Estimates, from a fitted model

Here, KNiI3 has an ML-estimated energy gap of 1.1 eV.

Here, Gd3Al11 intermetallic has an ML-estimated Debye temperature of 368 kelvin.